Approximate values from a learned model for materials that may not exist (not simulated directly)

Within ML-r2SCAN, CaSi7P10 (P1) is found to have a strongest infrared line's intensity of 1163 km/mol.